1. Cu5Pt4 (I4/mmm): ML-r2SCAN product of resistivity and mean free path 9.7 ×10⁻¹⁶ Ω m²
2. BaSiNi5Sn (P6_3mc): ML-r2SCAN product of resistivity and mean free path 18.9 ×10⁻¹⁶ Ω m²
3. TiRh6Sn6 (Immm): ML-r2SCAN product of resistivity and mean free path 24.6 ×10⁻¹⁶ Ω m²
4. SrMg5Sn2 (Immm): ML-r2SCAN product of resistivity and mean free path 41.9 ×10⁻¹⁶ Ω m²
5. Nb2NiSn (P4/mmm): ML-r2SCAN product of resistivity and mean free path 10.3 ×10⁻¹⁶ Ω m²
6. NbMoPtC (P6_3mc): ML-r2SCAN product of resistivity and mean free path 10.0 ×10⁻¹⁶ Ω m²
7. TiAs5Mo6 (Immm): ML-r2SCAN product of resistivity and mean free path 18.6 ×10⁻¹⁶ Ω m²
8. Y6Ge2AsTe3 (C2/m): ML-r²SCAN+rVV10 product of resistivity and mean free path 39.0 ×10⁻¹⁶ Ω m²